Rough figures, taken from calculations and perturbed at random.

Checked the approximate r2SCAN+rVV10 work of separation for Nb3Sn (110) covered by Cd (0001) and got 2.2 J/m².
For H in an interfacial interstitial site of the Ge-on-Si(110) heterostructure (1.59×10¹⁴ per cm²), approximate hybrid DFT (HSE06) gives the energy of segregation from the silicon interior to the interface as 0.02 eV.
Modelling R-3m RbLaS2(0001) on Fm-3m ZrO2(111) with approximate r2SCAN+rVV10 with HSE06 band edges, one finds that the band offset VBM(RbLaS2) − VBM(ZrO2) is about 4.11 eV.
With approximate DFT (r2SCAN), the vacancy formation energy (E_vf) for Mg migration by the vacancy mechanism in Mo (Im-3m, bcc, on Mo's site, paired with a vacancy of Mo) is 3.0 eV.
The approximate PBE0 functional places the acceptor level (1−/0) above E_v for a boron antisite on the nitrogen site next to a nitrogen vacancy in h-BN (remark: B_N–v_N(-1) has rearranged away from the named sites) at 4.06 eV.
Method: approximate hybrid DFT (HSE06); property: segregation energy E_seg from the Al0.5Ga0.5As interior; structure: substitutional In on the Al or Ga site at the Al0.5Ga0.5As/GaAs(001) heterointerface (1.56×10¹⁴ per cm²); value: 0.03 eV.
Approximate r2SCAN+rVV10 with HSE06 band edges puts the band offset VBM(MgAl2O4) − VBM(ZnAl2Se4) for the MgAl2O4 (100)/ZnAl2Se4 (100) heterointerface at -3.10 eV.
